Estimates for ideal, clean interfaces

With ML-predicted r²SCAN+rVV10, we obtain for bcc Li(100) on an α-MoB(001) substrate a work of separation W_sep of 2.31 J/m2.

Calculations on NiAl(110) deposited on C(001) (diamond type) with ML-predicted r²SCAN+rVV10 (remark: this method failed its lab check) yield a work of separation W_sep of 3.41 J/m2.

Calculations on C2/m CuAl(001) on R-3m LiCoO2(10-14) with ML-predicted r²SCAN+rVV10 (remark: this method failed a lab check: work of separation) yield a work of separation W_sep of 2.78 J/m2.

With ML-predicted r²SCAN+rVV10, we obtain for Pt3Sn(111) on LaScO3(001) (orthorhombic perovskite structure) (remark: this method failed a lab check: a work of adhesion's change between two substrates) a work of separation W_sep of 1.26 J/m2.

Calculations on P-3m1 Sb2Te(0001) on F-43m ZnS(110) with ML-predicted r²SCAN+rVV10 (remark: this method failed a lab check: work of separation) yield a work of separation W_sep of 0.31 J/m2.

With ML-predicted r²SCAN+rVV10, we obtain for cubic LaSb(100) on an orthorhombic Pb3O4(100) substrate (remark: this method failed a lab check: work of separation) a work of separation W_sep of 1.51 J/m2.

With ML-predicted r²SCAN+rVV10, we obtain for hexagonal NbN(10-12) on a perovskite PrScO3(101) substrate (remark: this method failed a lab check: work of separation) a work of separation W_sep of 2.82 J/m2.

Calculations on Pb(001) on HfO2(001) (baddeleyite structure) with ML-predicted r²SCAN+rVV10 (remark: this method failed a lab check: a work of adhesion's change between two substrates) yield a work of separation W_sep of 0.53 J/m2.

With ML-predicted r²SCAN+rVV10, we obtain for tetragonal K2PdCl4(111) on an orthorhombic CaBr2(110) substrate a work of separation W_sep of 0.3 J/m2.

Calculations on tetragonal Mo5Ge3(110) on a L10 NbIr(101) substrate with ML-predicted r²SCAN+rVV10 yield a work of separation W_sep of 4.25 J/m2.

With ML-predicted r²SCAN+rVV10, we obtain for trigonal Hf2N2S(01-11) on a TiO2(101) [P42/mnm] substrate a work of separation W_sep of 1.67 J/m2.

Calculations on I4/m Zr5Te4(110) on P-3m1 Ac2O3(01-11) with ML-predicted r²SCAN+rVV10 (remark: this method failed a lab check: work of separation) yield a work of separation W_sep of 0.97 J/m2.

With ML-predicted r²SCAN+rVV10, we obtain for P6/mmm TiB2(10-12) on P4/mmm MnPt(001) a work of separation W_sep of 4.36 J/m2.

Calculations on Sr(111) deposited on Ga2O3(010) (β-gallia type) with ML-predicted r²SCAN+rVV10 (remark: this method failed a lab check: a work of adhesion's change between two substrates) yield a work of separation W_sep of 2.95 J/m2.

Calculations on monoclinic CuAl(001) on a rock-salt ErAs(100) substrate with ML-predicted r²SCAN+rVV10 yield a work of separation W_sep of 1.83 J/m2.

Calculations on orthorhombic Zr3AlN(001) on a cubic MgAg(100) substrate with ML-predicted r²SCAN+rVV10 yield a work of separation W_sep of 2.57 J/m2.